Predictions of a model fitted to DFT for possibly hypothetical materials (not simulated directly):

Calculations on Pt2Bi2Te (P21/m) with ML-r²SCAN+rVV10 yield a formation energy of -0.25 eV atom⁻¹.

Calculations on Li₂CrVO₄ (I-4m2) with ML-r²SCAN+U yield a G-modulus of 102 GPa.

With ML-r²SCAN+D3, we obtain for a-GeSbS (atomic ratio Ge:Sb:S = 14:13:73) (remark: a learned potential made the glass) a predicted E_gap (excl. tail states) of 2.04 eV.

Calculations on the (11-22) Zn₂Sn surface (P-62m) with ML-DFT-r2SCAN yield a surface energy σ of 0.42 J m-2.

With an ML model of the study of a defect (r²SCAN+rVV10, against HSE06's band edges), we obtain for a Fᵢ center in ZnInAsSe (R3m) (remark: further charges may be stable) a ΔEf of the defect at midgap under optimal growth conditions for its formation of 0.78 eV.

Calculations on the (20-1) surface of Bi3ScS6 (P21/m) with ML-DFT-r2SCAN yield a surface energy σ of 0.28 J m-2.

Calculations on a-HfO₂ covered by largely disordered ZrAg, interfacial oxygen 7 nm⁻² with ML-DFT-r2SCAN (remark: a learned potential made the glass) yield an unrelaxed work of separation of 3.96 J m-2.

Calculations on Rb₂LiLuF₆ (P2₁/c) with ML-DFT-HSE06 yield an εs of 9.2.

Calculations on the (011) Fr₅KTi₂O₇ surface (P2₁) with ML-DFT-r2SCAN yield a surface energy σ of 0.27 J m-2.

Calculations on Ag₉Ge₂O₈Cl (C2/m) with ML-DFT-HSE06 yield a predicted E_gap of 1.18 eV.

Calculations on the (20-1) surface of Mg6TlV2Te3S16 (C2/m) (from the bulk band edges) with ML-DFT-HSE06 yield an E_vac − E_VBM of 5.79 eV.

With ML-DFT-r2SCAN, we obtain for LaNi₄Pt (F-43m) a formation energy of -0.27 eV atom⁻¹.

Calculations on Tl2PbZrSe4 (C2/c) with ML-DFT-HSE06 yield a predicted E_gap of 1.12 eV.

Calculations on amorphous Hf58Ti34Si8 oxide with ML-r²SCAN+rVV10 (remark: a learned potential made the glass) yield a tensile modulus of 133 GPa.

Calculations on the MgS₁₋ₓSeₓ (x = 0.0625)/In₀.₂₅Ga₀.₇₅As₀.₂₅P₀.₇₅ heterojunction grown on GaAs(001) with ML-HSE06 + SOC (remark: this method failed a lab check) yield a barrier height for electrons going from the first layer to the second layer of -0.39 eV.

With ML-r²SCAN+U and HSE06, we obtain for NiInCrO₄ (P4₁22) an electronic contribution to the dielectric constant of 4.33.

With ML-r²SCAN+rVV10, we obtain for RbAuThTe₃ (C2/c) a hole effective mass of 0.67 m0.

With ML-r²SCAN+rVV10, we obtain for Au(001) on a TaC(110) substrate (remark: this method failed a lab check) an ideal work of separation of 3.03 J m-2.

Calculations on MgB₁₂H₁₂ (R3) with ML-DFT-r2SCAN yield an εs of 4.37.

Calculations on ScInGa₃ (I4mm) with ML-DFT-r2SCAN yield a G-modulus of 28.1 GPa.

Calculations on Ca₂TiVO₆ (Ima2) with ML-r²SCAN+U yield a predicted E_gap of 0.73 eV.

Calculations on Ba₂BiAlS₅ (Cmc2₁) with ML-DFT-r2SCAN yield an εs of 20.8.

Calculations on LiSbSe₂ (P-3m1) with ML-r²SCAN+rVV10 yield a formation energy of -0.71 eV atom⁻¹.

Calculations on LiSr₆Al₆SbO₁₈ (R-3) with ML-DFT-r2SCAN yield an electronic contribution to the dielectric constant of 2.93.

Calculations on Sr6Sc3FeCu4As8 (I4mm) with ML-DFT-r2SCAN yield a compression modulus of 62 GPa.

With an ML model of a dielectric-dependent hybrid + SOC, we obtain for the CaHfO₃/SrTiO₃ heterojunction grown on Sr₀.₅Pb₀.₅Hf₀.₂₅Sn₀.₇₅O₃(001) (remark: this method failed a lab check) a barrier height for holes going from the first layer to the second layer of -0.81 eV.

With ML-r²SCAN with HSE06's shift, we obtain for amorphous Si89Ba5Al6 oxynitride with 80% N (remark: a learned potential made the glass; this method failed a lab check) a predicted Tauc-plot optical bandgap of 4.63 eV.

With ML-DFT-r2SCAN, we obtain for Ta15As4S9 (Pmm2) a compression modulus of 150 GPa.

With ML-r²SCAN+rVV10, we obtain for CuCd2GaS4 (I-42m) an isotopically pure average lattice thermal conductivity at 300 K (r2SCAN, BTE) of 5.8 W m-1 K-1.

With ML-DFT-r2SCAN, we obtain for amorphous La64Y21Si15 oxide (remark: a learned potential made the glass) a ΔE_form of -3.47 eV atom⁻¹.

Calculations on a hexagonal Tm(10-10) contact on rhombohedral CaGa₂As₂(11-20) with ML-r²SCAN+rVV10 with HSE06 band edges (remark: this method failed a lab check; 4f levels left out) yield a φBn of 0.66 eV.

Calculations on a Hᵢ center in Ga₂Cu₂Sn₂Se₂O₇ (R3c) with ML-r²SCAN with HSE06 band edges (remark: further charges may be stable) yield a (+/0) charge transition level above the VBM of 1.40 eV.